Output of a DFT surrogate for materials that may not exist:

formula	space group	case	theory	remark	result
HfGa3 on Si(111)	-	-	ML-r2SCAN	-	specific interfacial energy 1.0 J/m2
amorphous Si39Al26Sc25Ti10 oxynitride with 25% N	-	-	ML-HSE06	a learned potential made the glass	estimated electronic band gap taking tail states into account 3.6 eV
Si0.625Ge0.375/Si0.9375Ge0.0625 on Si(001)	-	-	ML-HSE06 + spin-orbit coupling	this method failed a lab check	valence band lineup (Si0.625Ge0.375 measured from Si0.9375Ge0.0625) 0.3 eV
Al2O3 covered by Re3In	-	-	ML-r2SCAN	a learned potential made the glass; this method failed a lab check	effective work function (EWF) 4.2 eV
La2Ag4Al5(123) surface	Immm	-	ML-r2SCAN	-	E_vac − EF 3.9 eV
Ca2Mg2As2O	I4/mmm	-	ML-r2SCAN	-	hole mass 0.5 m_e
Zr7MoO16	P1	-	ML-r2SCAN	-	estimated band gap Eg 1.5 eV
La5Cu2Sn	I4/mcm	-	ML-r2SCAN	-	estimated band gap Eg 0.0 eV
C20H22O4	C2	-	ML-r2SCAN+rVV10	-	hole mass 8 m_e
a-Ge51Ga32As17	-	-	ML-r2SCAN+rVV10	a learned potential made the glass	Young's modulus (Y) 76 GPa
InGaSe3	R3m	at 300 K	ML-r2SCAN+rVV10	-	lattice thermal conductivity κl in the absence of isotopic disorder 4 W/m-K
Ca3P4O13	P-1	-	ML-HSE06	-	ε∞ 2.6